Values estimated by a neural network for possibly hypothetical materials

YAsO4 (No. 141), As-site vacancy (VAs) / ML-r2SCAN with HSE06 band edges (remark: further charges may be stable) / trap level Et − Ev (+1/0): 2.95 eV